A fitted model's guesses for possibly hypothetical materials (not first-principles results):

two-layer ZrTe2
functional: ML-r2SCAN+rVV10
remark: this method failed a lab check
work of separation: 0.323 J/m²

a-ZrO2–PbPt interface
functional: ML-r2SCAN
remark: a learned potential made the glass; this method failed a lab check
effective work function: 4.25 eV

rhombohedral La3CrO2 (lanthanum chromium oxide) in R3m, no. 160
functional: ML-HSE06
estimated band gap: 0.00 eV

crystalline Pd3PtC4 on amorphous ZrO2 with 7 O/nm² between them
functional: ML-r2SCAN
remark: a learned potential made the glass
unrelaxed work of separation: 2.72 J/m²

a-S-Ga-Ge (21 at.% Ga and 21 at.% Ge, balance S)
functional: ML-r2SCAN+rVV10
remark: a learned potential made the glass
density: 3.39 g/cm³

rhombohedral Bi2YInO6 (bismuth yttrium indium oxide) in R3, no. 146
functional: ML-r2SCAN
electronic permittivity: 5.18

monoclinic Sc9N (scandium nitride) in C2/m, no. 12
functional: ML-r2SCAN
shear modulus: 39.3 GPa

monoclinic C8H4GeO4 in P2/c, no. 13
functional: ML-r2SCAN+rVV10
remark: without LO-TO splitting
top optical phonon: 3237 cm⁻¹

AlSb0.6875As0.3125/Ga0.5Al0.5Sb heterostructure on a (001) InAs substrate
functional: ML-HSE06 with spin–orbit coupling
remark: this method failed a lab check
hole barrier from the first layer into the second: -0.37 eV

amorphous gallium strontium oxide (Ga0.71Sr0.29O1.355)
functional: ML-r2SCAN with HSE06's shift
remark: a learned potential made the glass; this method failed a lab check
estimated Tauc gap: 3.69 eV

orthorhombic KNV2O8 in Pnma, no. 62
functional: ML-r2SCAN
energy of formation: -1.83 eV per atom

monoclinic Co2Nb4O13 (cobalt niobium oxide) in C2/m, no. 12, (001) surface plane
functional: ML-r2SCAN
ionization potential: 6.70 eV

Ti3Cu4Sn2B2 in Immm
functional: ML-r2SCAN
resistivity at 300 K: 37.4 μΩ cm

tetragonal FePt(001)/cubic CdSe(110)
functional: ML-r2SCAN+rVV10
remark: this method failed a lab check
work of separation: 1.83 J/m²

amorphous tungsten tin gallium oxide (W0.69Sn0.23Ga0.08O2.65)
functional: ML-r2SCAN+rVV10
remark: a learned potential made the glass
formation energy: -2.12 eV/atom

monoclinic ScTaO4 (scandium tantalum oxide) in P2_1, no. 4, (100) surface plane
functional: ML-r2SCAN
ionization potential: 7.49 eV

hexagonal BeO(0001)B/orthorhombic GeS(100)
functional: ML-r2SCAN+rVV10
remark: this method failed a lab check
work of separation: 0.60 J/m²

orthorhombic SrB2Se6 in Cmce, no. 64, F incorporated on the Se sublattice
functional: ML-DD-RSH-CAM
remark: further charges may be stable
transition level above valence band (+1/0): 1.13 eV

BaCuScSe3 in P21/m
functional: ML-r2SCAN+rVV10
mean electron mass: 0.55 electron masses

In2S3 in P61, In vacancy, in the growth that favours it most
functional: ML-r2SCAN with HSE06 band edges
remark: further charges may be stable
formation energy with Fermi level in mid gap: 1.76 eV

Cu(111)/Ta-terminated TaB2(0001) (aluminium diboride structure) interface
functional: ML-r2SCAN+rVV10
remark: this method failed a lab check
work of separation: 4.43 J/m²

orthorhombic La2ThHfO7 (lanthanum thorium hafnium oxide) in Cmcm, no. 63, temperature: 300
functional: ML-r2SCAN
mean lattice thermal conductivity with one isotope of each element at 300 K by the Boltzmann equation in r2SCAN: 4.2 W/(m K)

P-AuBr(001)/cubic ZnS(110) heterostructure
functional: ML-r2SCAN+rVV10 with HSE06 band edges
valence offset (film less substrate): 0.95 eV

amorphous Zn67Sn16Al10Si7 oxide
functional: ML-r2SCAN
remark: a learned potential made the glass
static dielectric constant: 12.2

HfTi3N2 in P-3m1
functional: ML-HSE06
estimated band gap: 0.00 eV

orthorhombic ScCo2BC in Cmcm, no. 63
functional: ML-r2SCAN
energy of formation: -0.38 eV per atom

tetragonal AgGaS2(110)/orthorhombic FeSe2(101) heterostructure
functional: ML-r2SCAN+rVV10 with HSE06 band edges
valence offset (film less substrate): -0.52 eV

amorphous titanium niobium oxide (Ti0.75Nb0.25O2.125)
functional: ML-r2SCAN+rVV10
remark: a learned potential made the glass
Young's modulus: 109 GPa

MgAl5 in P6/mmm
functional: ML-r2SCAN+rVV10
estimated band gap: 0.00 eV

tetragonal intermetallic Hf8Sc7GaIr16 in P42_12, no. 90
functional: ML-r2SCAN, from the Fermi surface
mean plasma frequency: 4.24 eV

hexagonal MoN2 (molybdenum nitride) in P6_3/mmc, no. 194, Si incorporated on the N sublattice
functional: ML-r2SCAN with HSE06 band edges
remark: further charges may be stable
transition level above valence band (0/-1): 0.16 eV

cubic SmBi7Te9I8 in F-43m, no. 216, (100) surface plane
functional: ML-r2SCAN+rVV10
remark: 4f levels left out
ionization potential: 5.64 eV